Al4CdAs4Se [#160], substitutional Mg impurity at the Al site
functional: ML-DFT-HSE06
remark: further charges may be stable
(0/-1) charge transition level above the VBM: 0.13 eV

bilayer of InGaTe3
functional: ML-r2SCAN+rVV10
remark: this method failed a lab check
interlayer separation energy: 0.250 J m-2

VTi2N3 [#62]
functional: ML-DFT-r2SCAN
elastic shear modulus: 198 GPa

BiBO3(001) [#11], from the bulk band edges
functional: ML-DFT-r2SCAN
VBM depth below vacuum: 5.60 eV

amorphous Sn63In21Al16 oxide
functional: ML-r2SCAN+rVV10
remark: a learned potential made the glass
density: 6.27 g/cm^3

AgH2Br3 [#146]
functional: ML-DFT-r2SCAN
ε_∞: 3.46

Mn2VO7Sb [#8]
functional: ML-DFT-HSE06
ε_∞: 4.11

Ba6SrZrB6O18 [#148], substitutional N impurity at the O site
functional: ML-r2SCAN with HSE06 band edges
remark: further charges may be stable
(+1/0) charge transition level above the VBM: 0.77 eV

interface of In0.5Ga0.5As0.5Sb0.5 with In0.5Al0.5As0.5Sb0.5 (substrate: In0.75Ga0.25As(110))
functional: ML-HSE06 + SOC
remark: this method failed a lab check
conduction band offset of In0.5Al0.5As0.5Sb0.5 with respect to In0.5Ga0.5As0.5Sb0.5: 0.46 eV

MgY5S4(110) [#87]
functional: ML-r2SCAN+rVV10
vacuum work function: 2.76 eV

a-(ZnO)0.38(SiO2)0.31(TeO2)0.17(WO3)0.14
functional: ML-r2SCAN+rVV10
remark: a learned potential made the glass
tensile modulus: 56 GPa

film of Ru(0001) on scheelite-type SrMoO4(112)
functional: ML-r2SCAN+rVV10
remark: this method failed a lab check
work of separation (WoS): 1.00 J m-2

W2Rh9Ir6Re [#225]
functional: ML-DFT-r2SCAN
predicted E_g: 0.00 eV

Be3Al deposited on amorphous HfSiO4
functional: ML-DFT-r2SCAN
remark: a learned potential made the glass
unrelaxed work of adhesion: 1.82 J m-2

TaBa2TlO6 [#148]
functional: ML-DFT-HSE06
predicted E_g: 3.94 eV

RbNa2BS3 [Pmmn], N on S's site
functional: ML-r2SCAN with HSE06 band edges
remark: further charges may be stable
(0/-1) charge transition level above the VBM: 1.86 eV